Compound, Theory, Result
P63/mmc gallium selenide (0001) grown on P-3m1 palladium thiophosphate (0001), ML-r²SCAN+rVV10 with HSE06 band edges, conduction-band offset (GaSe minus Pd3P2S8) 0.9 eV
R-3m CaCN2(01-12) on Fm-3m KI(100), ML-r²SCAN+rVV10 with HSE06 band edges, conduction-band offset (CaCN2 minus KI) 0.7 eV
P3121 tellurium (10-10) grown on F-43m indium phosphide (110), ML-r²SCAN+rVV10 with HSE06 band edges, conduction-band offset (Te minus InP) -0.2 eV
P42/mnm zinc fluoride (100) grown on Pmc21 AlGaN2 (100) [wurtzite (11-20)], ML-r²SCAN+rVV10 with HSE06 band edges, conduction-band offset (ZnF2 minus AlGaN2) -0.6 eV
F-43m indium arsenide (110) grown on Aem2 Bi2TeO5 (100), ML-r²SCAN+rVV10 with HSE06 band edges, conduction-band offset (InAs minus Bi2TeO5) -0.8 eV
P-421m barium tritelluride (101) grown on I41/amd hafnium silicate (110), ML-r²SCAN+rVV10 with HSE06 band edges, conduction-band offset (BaTe3 minus HfSiO4) -2.0 eV
"I4/mmm strontium peroxide (001) grown on C2/m arsenic telluride (001), lattice match 2", ML-r²SCAN+rVV10 with HSE06 band edges, conduction-band offset (SrO2 minus As2Te3) 2.7 eV
F-43m ThNiSn (110) grown on R-3c aluminum fluoride (10-14), ML-r²SCAN+rVV10 with HSE06 band edges, conduction-band offset (ThNiSn minus AlF3) -2.9 eV